Crystal; Symmetry; System; Method; Remark; Result
magnesium lead carbide Mg3PbC; Pm-3m; -; ML-r2SCAN, quasi-harmonic to first order; -; direction-averaged linear expansion coefficient αL(300 K) computed with the r2SCAN functional 14.0 ×10⁻⁶ K⁻¹
bilayer IrS2; -; -; ML-r2SCAN+rVV10; this method failed a lab check; separation work 0.558 J m⁻²
magnesium zinc oxide Mg2ZnO3; C2/c; -; ML-r²SCAN; -; average lattice thermal conductivity κL at 300 K without isotope scattering (Boltzmann transport equation, r2SCAN) 12.9 W/(m K)
K2CuP2O7; P-421m; O migration by the vacancy mechanism, charge: -2, path: the easiest; ML-HSE06 on a learned potential's paths; -; migration energy barrier 0.67 eV
vanadium niobium selenide VNbSe; P4/nmm; -; ML-r²SCAN; -; room-temperature resistivity 88 μΩ-cm
intermetallic Ta2Fe2Ru3; I4/mmm; -; ML-r²SCAN; -; estimated band-gap energy 0.00 eV
melt-quenched amorphous As20Ge3Se77; -; -; ML-r2SCAN+rVV10; a learned potential made the glass; E 13.1 GPa
Al2CdLiAgTe5; P212121; -; ML-r2SCAN+rVV10; -; enthalpy of formation -0.57 eV atom⁻¹
InAl2F9; P-3c1; (10-10) surface; ML-r²SCAN; -; VBM depth below vacuum 10.07 eV
In0.25Al0.6875Ga0.0625N/In0.0625Ga0.9375N, (10−10) orientation, at the in-plane lattice constant of GaN; -; -; ML-HSE06+SOC; this method failed a lab check; conduction band discontinuity ΔEc (positive if higher in In0.0625Ga0.9375N) -0.17 eV
film of Cr(110) on thortveitite-structured Y2Si2O7(111); -; -; ML-r2SCAN+rVV10; this method failed a lab check; work of interfacial separation per unit area 1.55 J m⁻²
P15O20I6; Fm-3m; -; ML-r2SCAN+U; without LO-TO splitting; highest-frequency Γ mode without LO–TO splitting 1209 cm^-1